Rough figures, taken from calculations and perturbed at random

With approximate hybrid DFT (HSE06), we obtain for arsenic replacing silicon complexed with boron replacing carbon in 4H-SiC [P6<sub>3</sub>mc] a transition level below conduction band (+1/0) of 3.03 eV.

With approximate hybrid DFT (HSE06), we obtain for Ta on Hf's site next to Y on Hf's site in monoclinic HfO2 [P21/c] a binding energy (positive if they attract) (Ta_Hf(+1) + Y_Hf(0) → Ta_Hf–Y_Hf(+1)) of 0.21 eV.

Calculations on fluorine replacing oxygen complexed with lithium replacing zinc in O1 Zn1 with approximate hybrid DFT (HSE06) (remark: Li_Zn probably holds its hole too weakly here) yield a binding energy (positive if they attract) (F_O(+1) + Li_Zn(-1) → F_O–Li_Zn(0)) of 0.91 eV.

With approximate hybrid DFT (HSE06), we obtain for Cu<sub>i</sub> diffusion in ordered ferroelectric Hf<sub>0.5</sub>Zr<sub>0.5</sub>O<sub>2</sub> (q = +1) a migration barrier (along [1 0 0]) of 1.11 eV.

Calculations on nitrogen replacing oxygen complexed with silicon replacing aluminum in alpha-Al<sub>2</sub>O<sub>3</sub> [R-3c] with approximate hybrid DFT (HSE06) yield a binding energy (positive if they attract) (N_O(+2) + Si_Al(+1) → N_O–Si_Al(+3)) of -0.8 eV.

Calculations on calcium replacing gallium complexed with interstitial hydrogen in Ga1 N1 with approximate hybrid DFT (HSE06) yield a binding energy (positive if they attract) (Fermi level at the valence band's top) of 1.25 eV.

With approximate hybrid DFT (HSE06), we obtain for a substitutional sulfur dopant complexed with a substitutional tin dopant in Si a binding energy (positive if they attract) (Fermi level at mid-gap) of 0.64 eV.

With approximate hybrid DFT (HSE06), we obtain for chlorine replacing oxygen complexed with tantalum replacing zirconium in monoclinic ZrO<sub>2</sub> (remark: the host may rearrange around Cl_O(+3)) a binding energy (positive if they attract) (Cl_O(+3) + Ta_Zr(+1) → Cl_O–Ta_Zr(+4)) of -0.59 eV.